Formula	Symmetry	Method	Poisson coefficient
Hf10ZrTaAs12	C2/m	ML-DFT-r2SCAN	0.272
Sr2Sc8FeCuP2	Cm	ML-DFT-r2SCAN	0.266
Hf2MgNb2N7	Pm	ML-DFT-r2SCAN	0.305
Fr5La12Tl5Pt2	C2/m	ML-r2SCAN+rVV10	0.293
ScIn2Te3O9F3	C2/c	ML-DFT-r2SCAN	0.266
NiAlS4	P-3m1	ML-r2SCAN+rVV10	0.275
La5Mg17In2Sn	P63/mmc	ML-DFT-r2SCAN	0.251
NaAlP2S6	C2	ML-r2SCAN+rVV10	0.242
SrRhSnGe2	I4mm	ML-DFT-r2SCAN	0.328
Sn3Co2SbAl3	P-62m	ML-DFT-r2SCAN	0.302
Be3Zn2	P42/mnm	ML-DFT-r2SCAN	0.207
Mn7V40Zn	P4/nbm	ML-DFT-r2SCAN	0.326
Dy2O2Se	P-3m1	ML-DFT-r2SCAN	0.262
TaCuTe5	Cmcm	ML-r2SCAN+rVV10	0.269
Mg2CaSe3	Pna21	ML-DFT-r2SCAN	0.319
Ca3UTa3FeAs8	P6/mmm	ML-DFT-r2SCAN	0.250
Zr3Fe2Ga	P4/mmm	ML-DFT-r2SCAN	0.327
Sr3Ga2Se6	C2/c	ML-r2SCAN+rVV10	0.279
Y2Sc2Bi2N	I4/mmm	ML-DFT-r2SCAN	0.285
SrCa3S4	P4/mmm	ML-r2SCAN+rVV10	0.218
PrYIn4Pt3	Cmcm	ML-DFT-r2SCAN	0.334
Ba2Sb3	P21/c	ML-r2SCAN+rVV10	0.270
SrB2Te2S6	P-1	ML-r2SCAN+rVV10	0.320
ZnTi4Ta5	P4/mmm	ML-DFT-r2SCAN	0.357
Ta3Nb6Mo	P21/m	ML-DFT-r2SCAN	0.398
GeWNiZn	F-43m	ML-DFT-r2SCAN	0.362
Al3Ir2In3	P-62m	ML-DFT-r2SCAN	0.322
CaGa5Ru3O16	Pnma	ML-DFT-r2SCAN	0.288
C4H8ClZnIn2	P212121	ML-r2SCAN+rVV10	0.287
Ti2V5SnSe12	Fmm2	ML-DFT-r2SCAN	0.238
Zn2Co2SiCl6F6	Pca21	ML-r2SCAN+U	0.299
Y2ZrPdCu2Al3	Amm2	ML-DFT-r2SCAN	0.312